Neural-network predictions for real and hypothetical materials (not calculations).

Within ML-DFT (r2SCAN), SrZn2AgPd4Pt5 (P4_2/n) is found to have a plasma frequency of 3.38 eV. Within ML-HSE06+SOC, the Ga0.0625In0.9375As–In0.5Al0.25Ga0.25As heterointerface, (001) orientation, at the in-plane lattice constant of InP (remark: this method failed a lab check) is found to have a hole barrier from the first layer into the second of 0.26 eV. RuCoB2 (Cm) was studied in ML-r2SCAN, quasi-harmonic to first order, where its mean linear thermal expansion at 300 K by r2SCAN equals 6.8 10⁻⁶/K. The (102) surface of chalcopyrite ZnSiSb2 was studied in ML-DFT (r2SCAN), where its surface energy equals 0.65 J/m2. Within ML-HSE06 on a learned potential's paths, migration of the O vacancy in Sr4Mn3O10 (Cmce) (ion charge: -2, path: the easiest) is found to have a migration barrier of 0.50 eV. Within ML-DFT (r2SCAN), BeGa2Se4 (P1) is found to have a shear modulus of 31.8 GPa. Within ML-r2SCAN+rVV10, glassy Zn0.76Bi0.21Ga0.03O1.12 (remark: a learned potential made the glass) is found to have a Young's modulus of 68 GPa. Na2Cu2Ge4O11 (P-1) was studied in ML-DFT (r2SCAN), where its hole mass equals 10.3 m_e. Within ML-DFT (r2SCAN), NiSbAsRuS2 (Pmm2) (remark: without LO-TO splitting) is found to have a highest zone-center phonon of 372 cm-1. Within ML-DFT (r2SCAN), Cu6Ga5 (Pm-3m) (remark: without LO-TO splitting) is found to have a highest zone-center phonon of 227 cm-1. P-6m2 WC(10-10) on Imma Zn2SnO4(010) [spinel (110)] was studied in ML-r2SCAN+rVV10 with HSE06 band edges (remark: this method failed a lab check), where its electron barrier equals 0.20 eV. Within ML-r2SCAN+rVV10, Sr3Tl3Ag2Po3I2Br7 (R-3) is found to have an estimated band gap of 1.62 eV. glassy As19Ge52Te29 was studied in ML-r2SCAN+rVV10 (remark: a learned potential made the glass), where its Young's modulus equals 39.4 GPa. Within an ML model of a learned potential, amorphous As24S76 is found to have a density of 2.56 g/cm³. Within ML-HSE06+SOC, In0.0625Ga0.9375As/GaAs0.625P0.375 on Zn0.1875Mg0.8125S(110) (remark: this method failed a lab check) is found to have a hole barrier from the first layer into the second of 0.24 eV. Within ML-DFT (r2SCAN), Sr3Ag15Te6Mo4W2 (Immm) is found to have a formation energy of -0.16 eV/atom. Within ML-HSE06+D3, ScGaSeS2 (Pnma) is found to have an estimated band gap of 2.64 eV. glassy As11Ge14Se75 was studied in ML-r2SCAN+D3 (remark: a learned potential made the glass), where its estimated gap without tail states equals 1.74 eV. The (100) surface of Zr3Ag (Imm2) was studied in ML-RPBE, where its adsorption energy of COOH by RPBE equals -2.40 eV. Within ML-DFT (r2SCAN), BaAlPO5 (P3221) is found to have an electronic permittivity of 2.67. Within ML-r2SCAN+rVV10, TlGa4Al5F30 (P-1) is found to have a shear modulus of 48.4 GPa. Within ML-r2SCAN+U, a neutral Bi vacancy in Mn2Bi2AsPO10 (R3m) (Bi-rich) is found to have a formation energy of 4.89 eV. Within an ML model of a dielectric-dependent hybrid+SOC, the β-Ga1.5In0.5O3–β-Ga1.75In0.25O3 heterointerface, (010) orientation, at the in-plane lattice constant of β-Ga2O3 (remark: this method failed a lab check) is found to have an electron barrier from the first layer into the second of 0.27 eV. NaNbO3/LaGaO3 on CaZrO3(001) was studied in an ML model of a dielectric-dependent hybrid+SOC (remark: this method failed a lab check), where its hole barrier from the first layer into the second equals 0.18 eV.